README: all listed values are machine-learned estimates of what the stated method would give and should not be cited as calculations or measurements. Some random noise has been added.

The ML-estimated hybrid DFT (HSE06) number for the binding energy of the added interstitial of an interstitial W atom bound to a monovacancy with four B substituted in its first shell in α-Ge (remark: all defects neutral) is about 4.9 eV.
Result for Ge-site Ti paired with O-site F in rutile GeO2, ML-estimated hybrid DFT (HSE06) level, pairing energy (energy released on pairing) for neutral defects: about 0.4 eV.
For a complex of a single H adatom and Re at a site normally held by Te at nearest-neighbour separation in MoTe₂ monolayer, ML-estimated hybrid DFT (HSE06) gives the binding energy (neutral pair relative to its separate neutral parts, positive if bound) as 2.2 eV.
The overall binding energy for a vacancy with one In and three Si on neighbouring lattice sites in Ge (remark: all defects neutral), according to ML-estimated hybrid DFT (HSE06), is 1.22 eV.
The ML-estimated DFT (r2SCAN) functional places the interfacial segregation energy for substitutional Bi at the plane of contact between W₅Si₃ and Si(111) (remark: an idealized interface) at -1.2 eV.
The short answer is that the ML-estimated r2SCAN+rVV10 relaxed work of separation (cost per unit area of detaching the film, with the impurity on the more favourable face) for SnO(001) covered first with Cl impurities at 1.0e15 cm⁻² and then with Na(110) (remark: this method failed a lab check: a work of adhesion's change between two substrates) is 0.2 J m⁻².
Here the complex binding energy (positive if bound) for neutral defects for the germanium-oxygen pair (Ge$_{\mathrm{Al}}$–O$_{\mathrm{i}}$) in wurtzite aluminium nitride is given by ML-estimated hybrid DFT (HSE06) as 3.2 eV.
Going by ML-estimated hybrid DFT (HSE06), the incremental binding energy (separate cluster and interstitial minus the combined complex, all neutral) for the B interstitial held at a complex of one vacancy and one C on adjoining lattice sites in diamond cubic Si (Fd-3m) should be about 6.2 eV.
Applied to an extra Mo atom between lattice sites at the amorphous Y₂O₃/Si(001) interface (remark: an idealized interface; a learned potential made the glass), ML-estimated DFT (r2SCAN) gives the bulk-to-interface transfer energy (dopant energy at the best interface site minus that in the semiconductor) as -0.1 eV.
Within the ML-estimated r2SCAN+rVV10 approximation, the work of separation after relaxation for the Cr(110)/Ti-terminated Ti₅Si₃(0001) interface after the addition of 1.0e15 Si atoms per square centimetre (remark: this method has passed no lab check, and failed one on pairs that react) takes the value about 3.2 J m⁻².
ML-estimated hybrid DFT (HSE06) predicts the sequential binding energy (energy with which the preformed neutral cluster holds one further neutral interstitial) for one Cr atom in an interstitial position attached to a dopant-vacancy complex of composition Al2V in diamond-cubic Ge (Fd-3m) to be 2.3 eV.
If ML-estimated hybrid DFT (HSE06) is used for zirconium on the cerium site complexed with an interstitial vanadium atom in fluorite ceria, the resulting association energy (neutral pair from neutral constituents, isolated defects minus complex) is 1.4 eV.
The ML-estimated DFT (r2SCAN) functional places the interfacial segregation energy for PdSi on Si(110) with an extra W atom between lattice sites at the interface (remark: an idealized interface) at -2.36 eV.
